Estimated by a model fitted to DFT

Q: What does estimated r2SCAN+rVV10 give for Fddd TiSi2(010) on Pnnm FeSe2(001) (remark: this method failed a lab check: work of separation)?
A: The work of separation is 2.4 J/m².

Q: What does estimated r2SCAN+rVV10 give for an AgMg(110)/K-ended cubic perovskite-structured KMgF3(001) stack (remark: this method failed a lab check: a work of adhesion's change between two substrates)?
A: The work of separation is 0.3 J/m².

Task: estimate the estimated r2SCAN+rVV10 result for Ni3Si(100) on cubic C(110) (remark: this method failed a lab check: work of separation).
Answer: work of separation 5.1 J/m²

Q: What does estimated r2SCAN+rVV10 give for a Ni(111)/rock salt-structured TaC(001) stack (remark: this method has passed no lab check, and failed one on pairs that react)?
A: The work of separation is 3.3 J/m².

Task: estimate the estimated r2SCAN+rVV10 result for P-6m2 NbN(10-11) on F-43m GaP(110) (remark: this method failed a lab check: work of separation).
Answer: work of separation 2.3 J/m²

Task: estimate the estimated r2SCAN+rVV10 result for TiB2(10-12) on Li2Se(110) (remark: this method failed a lab check: work of separation).
Answer: work of separation 1.2 J/m²

Q: What does estimated r2SCAN+rVV10 give for P4/mmm FePt(100) on P21/c NdCuS2(001) (remark: this method failed a lab check: work of separation)?
A: The work of separation is 2 J/m².

Q: What does estimated r2SCAN+rVV10 give for hexagonal Co(0001) on TiGe2(001)?
A: The work of separation is 3.8 J/m².

Task: estimate the estimated r2SCAN+rVV10 result for I4/m Ba2CaWO6(112) on P-4m2 InGaP2(100) [zincblende (110)].
Answer: work of separation 1 J/m²

Task: estimate the estimated r2SCAN+rVV10 result for Pm-3m TaIr3(100) on P63mc BeO(10-10) (remark: this method failed a lab check: work of separation).
Answer: work of separation 1.6 J/m²

Q: What does estimated r2SCAN+rVV10 give for Ir3Si(001) on Nb3Ge(100)?
A: The work of separation is 5.5 J/m².

Q: What does estimated r2SCAN+rVV10 give for FeNi3(110) on Th2N2Te(103) (remark: this method failed a lab check: work of separation)?
A: The work of separation is 2 J/m².

Task: estimate the estimated r2SCAN+rVV10 result for Te2SO7(110) on FeF2(101).
Answer: work of separation 0.9 J/m²

Task: estimate the estimated r2SCAN+rVV10 result for LaSb(100) on Na3Sb(0001) (remark: this method failed a lab check: work of separation).
Answer: work of separation 0.5 J/m²

Task: estimate the estimated r2SCAN+rVV10 result for AlAs(110) on Cu2GeSe3(010).
Answer: work of separation 1.6 J/m²

Task: estimate the estimated r2SCAN+rVV10 result for β-Co(100) on Pd4S(110).
Answer: work of separation 3.5 J/m²

Task: estimate the estimated r2SCAN+rVV10 result for Nb2Se(001) on TiSi2(010) [Cmcm].
Answer: work of separation 2.4 J/m²

Q: What does estimated r2SCAN+rVV10 give for LaRu2(111) on rhombohedral InSe(0001) (remark: this method failed a lab check: work of separation)?
A: The work of separation is 1.4 J/m².

Q: What does estimated r2SCAN+rVV10 give for InP(110) on GaSb(100)?
A: The work of separation is 1.1 J/m².

Task: estimate the estimated r2SCAN+rVV10 result for AlGaN2(010) [wurtzite (10-10)] on NaYS2(10-11).
Answer: work of separation 0.8 J/m²

Q: What does estimated r2SCAN+rVV10 give for NiB(110) on Nb2C(100)?
A: The work of separation is 4.4 J/m².

Task: estimate the estimated r2SCAN+rVV10 result for Pm-3m ThTe(110) on Pmc21 AlGaN2(100) [wurtzite (11-20)] (remark: this method failed a lab check: work of separation).
Answer: work of separation 1.8 J/m²

Task: estimate the estimated r2SCAN+rVV10 result for Pd2B(010) on KLaTe2(10-14) (remark: this method failed a lab check: work of separation).
Answer: work of separation 1.4 J/m²

Q: What does estimated r2SCAN+rVV10 give for YGa2(10-11) on TaO2(100)?
A: The work of separation is 1.3 J/m².

Task: estimate the estimated r2SCAN+rVV10 result for Rh2P(110) on Li(110).
Answer: work of separation 2.6 J/m²

Task: estimate the estimated r2SCAN+rVV10 result for Pt3Si(11-1) on ZrRh3(111).
Answer: work of separation 4.4 J/m²

Q: What does estimated r2SCAN+rVV10 give for Pnma Co2Si(101) on P4/nmm BiOCl(001) (remark: this method failed a lab check: work of separation)?
A: The work of separation is 0.7 J/m².

Task: estimate the estimated r2SCAN+rVV10 result for Cu(110) on Nd2O2Se(0001) (remark: this method failed a lab check: work of separation).
Answer: work of separation 1.3 J/m²

Q: What does estimated r2SCAN+rVV10 give for ZnSnF6(11-20) on ZnPdF6(0001)?
A: The work of separation is 0.2 J/m².

Task: estimate the estimated r2SCAN+rVV10 result for Mo3Si(111) on HfRu(111).
Answer: work of separation 4.7 J/m²

Task: estimate the estimated r2SCAN+rVV10 result for Ca2Ta2O7(100) on MgSe(100).
Answer: work of separation 0.7 J/m²

Q: What does estimated r2SCAN+rVV10 give for Ni2B(101) on MgS(100) (remark: this method failed a lab check: work of separation)?
A: The work of separation is 1.2 J/m².